# Approximate values from a learned model for materials that may not exist (not simulated directly)

Calculations on the Co_Ir + Ir_Co antisite pair in Co7Ir [Fm-3m, #225] (charge: 0) with ML-r2SCAN yield an energy to exchange two nearby atoms of -0.11 eV.
Calculations on the F_O + O_F antisite pair in As5Cl2Cu10F3O20 [P4/mmm, #123] (charge: 0) with ML-r2SCAN yield an energy to exchange two nearby atoms of 1.17 eV.
With ML-r2SCAN, we obtain for V and Ga on each other's sites in V8GaPdW8 [R-3] (charge: 0) an energy to exchange two nearby atoms of 0.08 eV.
Calculations on the Bi_Sb + Sb_Bi antisite pair in BiSb3Te6 [P2_1/m, #11] (charge: 0) with ML-r2SCAN+rVV10 yield an energy to exchange two nearby atoms of -0.08 eV.
Calculations on the K_Nb + Nb_K antisite pair in Cl7K2Nb3O5 [P-1, #2] (charge: 0) with ML-r2SCAN yield an energy to exchange two nearby atoms of 4.29 eV.
Calculations on the Cd_Mn + Mn_Cd antisite pair in CdMn2S4Sn [I-42m, #121] (charge: 0) with ML-r2SCAN yield an energy to exchange two nearby atoms of -0.11 eV.
Calculations on the Ag_Cl + Cl_Ag antisite pair in AgClF6 [P-1, #2] (charge: 0) with ML-r2SCAN yield an energy to exchange two nearby atoms of 1.11 eV.
Calculations on the Ge_Mg + Mg_Ge antisite pair in Ge2MgO7Sr2 melilite (charge: 0) with ML-r2SCAN yield an energy to exchange two nearby atoms of 1.56 eV.
Calculations on the N_O + O_N antisite pair in Cd4Mn7N12O25P12 [I-43m, #217] (charge: 0) with ML-r2SCAN yield an energy to exchange two nearby atoms of 0.72 eV.
With ML-r2SCAN+rVV10, we obtain for the Nb_O + O_Nb antisite pair in NbO3Si [P-31m, #162] (charge: 0) an energy to exchange two nearby atoms of 9.52 eV.
Calculations on Tl and Ce on each other's sites in Ce5Tl3 [I4/mcm] (charge: 0) with ML-r2SCAN yield an energy to exchange two nearby atoms of 1.22 eV.
Calculations on the As_Ru + Ru_As antisite pair in As5IrRuSi3 [Cm, #8] (charge: 0) with ML-r2SCAN yield an energy to exchange two nearby atoms of 3.17 eV.